Machine-learning estimates, not calculations

At the surrogate r²SCAN+rVV10 level, Pnma ZrGe(010) on P-3m1 Ta2C(0001) shows a work of separation of 3.81 J/m^2.

At the surrogate r²SCAN+rVV10 level, P-3m1 erbium oxyselenide (0001) on a F-43m boron phosphide (100) substrate shows a work of separation of 1.91 J/m^2.

According to surrogate r²SCAN+rVV10, Fm-3m copper(100) on a Fd-3m PrMg2(111) substrate has a work of separation of 2.35 J/m^2.

At the surrogate r²SCAN+rVV10 level, R-3m Bi4Se3(0001) on P63/mmc Cr2AlC(0001) shows a work of separation of 2.65 J/m^2.

At the surrogate r²SCAN+rVV10 level, F-43m InP(111)B on P63/mmc Na3P(0001) shows a work of separation of 1.16 J/m^2.

At the surrogate r²SCAN+rVV10 level, P-6m2 tungsten carbide (10-10) on a P-6m2 zirconium monotelluride (10-11) substrate shows a work of separation of 3.38 J/m^2.

According to surrogate r²SCAN+rVV10, Fm-3m NbC(100) on Pnma ZrGe(110) has a work of separation of 1.97 J/m^2.

At the surrogate r²SCAN+rVV10 level, P4/nmm WO3(001) on I4/mmm BaO2(001) shows a work of separation of 0.41 J/m^2.

At the surrogate r²SCAN+rVV10 level, Co(0001) on TiSi-ended Ti5Si3(0001) (Mn5Si3 structure) (remark: this method has passed no lab check, and failed one on pairs that react) shows a work of separation of 4.11 J/m^2.

According to surrogate r²SCAN+rVV10, I4/mmm indium(001) on a P6/mmm yttrium disilicide (10-11) substrate has a work of separation of 1.09 J/m^2.

At the surrogate r²SCAN+rVV10 level, Pm-3m YbIn(110) on a P4/nmm bismuth oxybromide (001) substrate (remark: this method failed a lab check: work of separation) shows a work of separation of 0.69 J/m^2.

According to surrogate r²SCAN+rVV10, P6/mmm iron monostannide (20-21) on a R-3m strontium cyanamide (01-12) substrate (remark: this method failed a lab check: work of separation) has a work of separation of 0.47 J/m^2.